Surrogate-model predictions

With ML-estimated HSE06, we obtain for the nearest-neighbour pair of one Br atom in place of a host O atom and La on the Hf sublattice in polar orthorhombic HfO2 (remark: shallow levels aren't counted) a thermodynamic charge transition level (+2/0) from the valence band of 0.95 eV.